Values estimated by a neural network

[ML-r2SCAN+rVV10 with HSE06 band edges] PdTe2O5 (C2/c), F atom occupying an O lattice site (remark: further charges may be stable): ε(+/0) − E_v = 1.83 eV
[ML-r2SCAN with HSE06 band edges] Lu2WO6 (P2_12_12_1), Mo atom occupying a W lattice site (remark: further charges may be stable): ε(+/0) − E_v = 1.20 eV
[ML-HSE] SrVO2(SeO3)F (Pbca), Fe on V's site (remark: further charges may be stable): ε(+/0) − E_v = 0.98 eV
[ML-r2SCAN with HSE06 band edges] Ruddlesden-Popper Ba3Zr2S7 (I4/mmm), S self-interstitial (remark: further charges may be stable): ε(+/0) − E_v = 0.57 eV
[ML-r2SCAN with HSE06 band edges] C18H12O14Y2 (P4_2/nmc), Se atom occupying an O lattice site (remark: further charges may be stable): ε(+/0) − E_v = 0.95 eV
[ML-DD-RSH-CAM] Ag3NbSe4 (P-43m), Ag self-interstitial (remark: further charges may be stable): ε(+/0) − E_v = 2.06 eV
[ML-HSE] Ba2CaBi2 (Cmc2_1), Sr atom occupying a Ba lattice site (remark: further charges may be stable): ε(+/0) − E_v = 0.01 eV
[ML-r2SCAN+rVV10 with HSE06 band edges] TiNBr (Pmmn), Br self-interstitial (remark: further charges may be stable): ε(+/0) − E_v = 0.85 eV
[ML-DD-RSH-CAM] BaSr2O3 (Immm), K atom occupying a Ba lattice site (remark: further charges may be stable): ε(+/0) − E_v = 0.78 eV
[ML-r²SCAN] Al2O3 (R-3c), Ca atom occupying an Al lattice site (remark: further charges may be stable): ε(+/0) − E_v = 0.69 eV
[ML-DD-RSH-CAM] Zn2Sn2AsSb3 (C2), Sb vacancy (remark: further charges may be stable): ε(+/0) − E_v = 0.14 eV
[ML-HSE] Cr11O15N (P1), N vacancy (remark: further charges may be stable): ε(+/0) − E_v = 2.30 eV